Hf3NbSn6P7 (P-4) was studied in ML-r2SCAN, where its formation energy equals -0.46 eV atom⁻¹.